{"compound": "Zr3Sn2S8", "space_group": "C2/m", "system": "iron on the zirconium site (Fe_Zr)", "method": "ML-HSE06", "remark": "further charges may be stable", "(0/-1) charge transition level above the VBM [eV]": 0.0}
{"compound": "TeS5", "space_group": "C2", "system": "nitrogen on the sulfur site (N_S)", "method": "ML-HSE06", "remark": "further charges may be stable", "(0/-1) charge transition level above the VBM [eV]": 0.9}
{"compound": "Ba2SrS3", "space_group": "Immm", "system": "sulfur vacancy (V_S)", "method": "ML-r2SCAN+rVV10 with HSE06 band edges", "remark": "further charges may be stable", "(0/-1) charge transition level above the VBM [eV]": 3.5}
{"compound": "La4Zr3O12", "space_group": "P1", "system": "fluorine on the oxygen site (F_O)", "method": "ML-HSE06", "remark": "further charges may be stable", "(0/-1) charge transition level above the VBM [eV]": 5.1}
{"compound": "Al2SiO5", "space_group": "Pnnm", "system": "Mg on Al's site", "method": "ML-r2SCAN with HSE06 band edges", "remark": "further charges may be stable", "(0/-1) charge transition level above the VBM [eV]": 2.2}
{"compound": "MgAs2", "space_group": "P4_32_12", "system": "magnesium vacancy (V_Mg)", "method": "ML-r2SCAN with HSE06 band edges", "remark": "further charges may be stable", "(0/-1) charge transition level above the VBM [eV]": 0.6}
{"compound": "InP", "space_group": "F-43m", "system": "tin on the indium site (Sn_In)", "method": "ML-DD-RSH-CAM", "remark": "further charges may be stable", "(0/-1) charge transition level above the VBM [eV]": 1.8}
{"compound": "Te", "space_group": "P3121", "system": "As on Te's site", "method": "ML-r2SCAN+rVV10 with HSE06 band edges", "remark": "further charges may be stable", "(0/-1) charge transition level above the VBM [eV]": 0.0}
{"compound": "BaZn(CO3)F2", "space_group": "P6_3/m", "system": "chromium on the zinc site (Cr_Zn)", "method": "ML-r2SCAN with HSE06 band edges", "remark": "further charges may be stable", "(0/-1) charge transition level above the VBM [eV]": 6.5}
{"compound": "MgGa2Te2S2", "space_group": "R-3m", "system": "Te vacancy", "method": "ML-DD-RSH-CAM", "remark": "further charges may be stable", "(0/-1) charge transition level above the VBM [eV]": 1.9}
{"compound": "CeHgF6", "space_group": "Fm-3m", "system": "interstitial cerium (Ce_i)", "method": "ML-r2SCAN with HSE06 band edges", "remark": "further charges may be stable", "(0/-1) charge transition level above the VBM [eV]": 3.8}
{"compound": "GeSe2", "space_group": "Fdd2", "system": "B on Ge's site", "method": "ML-r2SCAN+rVV10 with HSE06 band edges", "remark": "further charges may be stable", "(0/-1) charge transition level above the VBM [eV]": 0.8}
{"compound": "ordered In0.75Al0.25P", "space_group": "I-42m", "system": "interstitial phosphorus (P_i)", "method": "ML-r2SCAN with HSE06 band edges", "remark": "further charges may be stable", "(0/-1) charge transition level above the VBM [eV]": 1.4}
{"compound": "K2GeF6", "space_group": "P-3m1", "system": "Sc on Ge's site", "method": "ML-HSE06", "remark": "further charges may be stable", "(0/-1) charge transition level above the VBM [eV]": 2.0}
{"compound": "MgCd3Cu8Ge4Se16", "space_group": "R3", "system": "titanium on the germanium site (Ti_Ge)", "method": "ML-r2SCAN+rVV10 with HSE06 band edges", "remark": "further charges may be stable", "(0/-1) charge transition level above the VBM [eV]": 1.1}
{"compound": "RbMg4Bi2As", "space_group": "P4/mmm", "system": "As vacancy", "method": "ML-r2SCAN+rVV10 with HSE06 band edges", "remark": "further charges may be stable", "(0/-1) charge transition level above the VBM [eV]": 1.2}
{"compound": "ZnSnP2", "space_group": "I-42d", "system": "silver on the zinc site (Ag_Zn)", "method": "ML-HSE06", "remark": "further charges may be stable", "(0/-1) charge transition level above the VBM [eV]": 0.1}
{"compound": "CdSiSb2", "space_group": "I-42d", "system": "Ag on Cd's site", "method": "ML-r2SCAN with HSE06 band edges", "remark": "further charges may be stable", "(0/-1) charge transition level above the VBM [eV]": 0.0}
{"compound": "lisiguangite (BiCuPtS3)", "system": "tin on the bismuth site (Sn_Bi)", "method": "ML-r2SCAN with HSE06 band edges", "remark": "further charges may be stable", "(0/-1) charge transition level above the VBM [eV]": 0.1}
{"compound": "BaYO(BO3)", "space_group": "P-6m2", "system": "O on Y's site", "method": "ML-HSE06", "remark": "further charges may be stable", "(0/-1) charge transition level above the VBM [eV]": 1.7}
{"compound": "RuTe2", "space_group": "Pnnm", "system": "nitrogen on the tellurium site (N_Te)", "method": "ML-HSE06", "remark": "further charges may be stable", "(0/-1) charge transition level above the VBM [eV]": 0.6}
{"compound": "LiOCN", "space_group": "R3m", "system": "interstitial O", "method": "ML-DD-RSH-CAM", "remark": "further charges may be stable", "(0/-1) charge transition level above the VBM [eV]": 4.9}
{"compound": "ZnGeN2", "space_group": "Pna2_1", "system": "nitrogen-on-zinc antisite defect (N_Zn)", "method": "ML-HSE06", "remark": "further charges may be stable", "(0/-1) charge transition level above the VBM [eV]": 2.3}
{"compound": "CoPa2S6", "space_group": "P21/c", "system": "S on Co's site", "method": "ML-DD-RSH-CAM", "remark": "further charges may be stable", "(0/-1) charge transition level above the VBM [eV]": 0.7}